Approximate values from a learned model (not simulated directly).

At the ML-r²SCAN+rVV10 with HSE06 band edges level, K on the Cu site in orthorhombic Cu1 K1 S1 (space group Pnma, No. 62) (remark: further charges may be stable) shows a transition level above valence band (+1/0) of 0.29 eV.